Estimated by a model fitted to DFT

ML-estimated r2SCAN+rVV10 run on aluminum arsenide (110) covered by FeCo(110) (remark: this method failed a lab check: work of separation) finished: work of separation (WoS) = 2.3 J/m^2
ML-estimated r2SCAN+rVV10 run on Pm-3m AuZn(110) on P4/nmm BaZrN2(001) (remark: this method failed a lab check: work of separation) finished: work of separation (WoS) = 1.1 J/m^2
ML-estimated r2SCAN+rVV10 run on SrSn(111) covered by nickel subsulfide (10-11) finished: work of separation (WoS) = 1.2 J/m^2
ML-estimated r2SCAN+rVV10 run on vanadium phosphide (10-10) covered by palladium diantimonide (100) finished: work of separation (WoS) = 1.2 J/m^2
ML-estimated r2SCAN+rVV10 run on calcium sulfide (100) covered by BeO2H2(011) finished: work of separation (WoS) = 0.4 J/m^2
ML-estimated r2SCAN+rVV10 run on Al3Sc(111) on a tungsten trioxide (−101) (monoclinic tungsten trioxide structure) substrate (remark: this method failed a lab check: a work of adhesion's change between two substrates) finished: interfacial cleavage energy = 1.4 J/m^2
ML-estimated r2SCAN+rVV10 run on Pt3Sn(111) on a zirconia(001) (baddeleyite structure) substrate (remark: this method failed a lab check: a work of adhesion's change between two substrates) finished: interfacial cleavage energy = 1.2 J/m^2
ML-estimated r2SCAN+rVV10 run on bismuth(0001) covered by iron palladium (101) finished: work of separation (WoS) = 1.3 J/m^2
ML-estimated r2SCAN+rVV10 run on Zr(0001) on LaGaO3(100) (orthorhombic perovskite structure) (remark: this method failed a lab check: a work of adhesion's change between two substrates) finished: interfacial cleavage energy = 3.2 J/m^2
ML-estimated r2SCAN+rVV10 run on TaNi2(001) covered by trinickel silicide (100) finished: work of separation (WoS) = 4.7 J/m^2
ML-estimated r2SCAN+rVV10 run on xenon tetrafluoride (10-2) covered by ZrRh3(110) (remark: this method failed a lab check: work of separation) finished: work of separation (WoS) = 6.7 J/m^2
ML-estimated r2SCAN+rVV10 run on MgCu2(111) covered by silver(110) finished: work of separation (WoS) = 2.4 J/m^2
ML-estimated r2SCAN+rVV10 run on niobium digermanide (0001) covered by NdZn(111) finished: work of separation (WoS) = 2.9 J/m^2
ML-estimated r2SCAN+rVV10 run on monoclinic molybdenum dioxide (100) covered by hexagonal cobalt(0001) finished: work of separation (WoS) = 2.1 J/m^2
ML-estimated r2SCAN+rVV10 run on I41md NbAs(001) on P-3m1 AgScSe2(10-10) (remark: this method failed a lab check: work of separation) finished: work of separation (WoS) = 2.4 J/m^2
ML-estimated r2SCAN+rVV10 run on AlGaAs2(100) [zincblende (110)] covered by orthorhombic strontium zirconate (010) finished: work of separation (WoS) = 1.3 J/m^2
ML-estimated r2SCAN+rVV10 run on P4/mbm V3B2(201) on Pnma SrZrO3(001) (remark: this method failed a lab check: work of separation) finished: work of separation (WoS) = 2.6 J/m^2
ML-estimated r2SCAN+rVV10 run on pentatitanium trisilicide (0001) covered by copper(II) sulfide (0001) finished: work of separation (WoS) = 4 J/m^2
ML-estimated r2SCAN+rVV10 run on Cmcm Fe3Al2Si4(010) on C2/m Nb2Se(001) finished: work of separation (WoS) = 1.5 J/m^2
ML-estimated r2SCAN+rVV10 run on barium orthostannate (001) covered by Co2MnGe(110) (remark: this method failed a lab check: work of separation) finished: work of separation (WoS) = 1.1 J/m^2
ML-estimated r2SCAN+rVV10 run on P63/mmc Ti3Al(0001) on C2/m TaSb2(001) finished: work of separation (WoS) = 3.7 J/m^2
ML-estimated r2SCAN+rVV10 run on lead sulfide (110) covered by tetragonal barium titanate (210) finished: work of separation (WoS) = 0.9 J/m^2
ML-estimated r2SCAN+rVV10 run on P63/mmc Ru(0001) on Pm-3m CsPbCl3(110) (remark: this method failed a lab check: work of separation) finished: work of separation (WoS) = 1 J/m^2
ML-estimated r2SCAN+rVV10 run on Al3Sc(111) on a niobium pentoxide (100) (B-type pentoxide structure) substrate (remark: this method failed a lab check: a work of adhesion's change between two substrates) finished: interfacial cleavage energy = 1.5 J/m^2
ML-estimated r2SCAN+rVV10 run on Pnma CaMnO3(010) on P6/mmm Li3N(10-10) finished: work of separation (WoS) = 2.9 J/m^2
ML-estimated r2SCAN+rVV10 run on P63/mmc MoTe2(0001) on Cmcm SnSe(111) finished: work of separation (WoS) = 0.3 J/m^2
ML-estimated r2SCAN+rVV10 run on Cu2CdSiTe4(001) covered by aluminum antimonide (100) finished: work of separation (WoS) = 1.5 J/m^2
ML-estimated r2SCAN+rVV10 run on P-6m2 WN(0001) on I4/mcm CuAl2(101) finished: work of separation (WoS) = 4.5 J/m^2
ML-estimated r2SCAN+rVV10 run on I4/mmm Rb2CaH4(001) on F-43m InSb(110) finished: work of separation (WoS) = 0.2 J/m^2
ML-estimated r2SCAN+rVV10 run on CaTi2O4(021) covered by titanium(10-10) finished: work of separation (WoS) = 3.8 J/m^2
ML-estimated r2SCAN+rVV10 run on P4/mmm NbIr(101) on Pnma SrRuO3(010) finished: work of separation (WoS) = 4 J/m^2
ML-estimated r2SCAN+rVV10 run on iron platinum (101) covered by HfIr3(111) finished: work of separation (WoS) = 4.9 J/m^2